RbLaIn<sub>4</sub>I<sub>8</sub> (P1, #1) by ML-DFT (r2SCAN) => ε<sub>elec</sub> from r2SCAN 5.38
Ca<sub>2</sub>HfWO<sub>6</sub> (P2<sub>1</sub>/c, #14) by ML-hybrid DFT (HSE06) => ion-clamped dielectric constant 4.70
SrGa<sub>2</sub>B<sub>2</sub>O<sub>7</sub> (Cmcm, #63) by ML-r2SCANh => ion-clamped dielectric constant 2.84
Ba<sub>2</sub>PbZrO<sub>6</sub> (Pnma, #62) by ML-hybrid DFT (HSE06) => ion-clamped dielectric constant 4.54
MgHfWO<sub>6</sub> (R3, #146) by ML-DFT (r2SCAN) => ion-clamped dielectric constant 4.59
Mg4Se3S (Pm-3m) by ML-hybrid DFT (HSE06) => ion-clamped dielectric constant 5.62
MgMo<sub>3</sub>F<sub>20</sub> (P-1, #2) by ML-r2SCAN+U and HSE06 => ion-clamped dielectric constant 2.27
Mo<sub>5</sub>S<sub>13</sub> (P2/c, #13) by ML-DFT (r2SCAN) => ε<sub>elec</sub> from r2SCAN 8.7
MgZrO<sub>3</sub> (Pm-3m, #221) by ML-hybrid DFT (HSE06) => ion-clamped dielectric constant 4.00
MnRePoO<sub>6</sub> (P-31c, #163) by ML-r2SCAN+U and HSE06 => ion-clamped dielectric constant 7.63
Sr<sub>3</sub>Te<sub>2</sub>Se (Immm, #71) by ML-r2SCAN and r2SCAN+rVV10 => ion-clamped dielectric constant 5.17
HgLaPO (P63mc) by ML-hybrid DFT (HSE06) => ion-clamped dielectric constant 8.6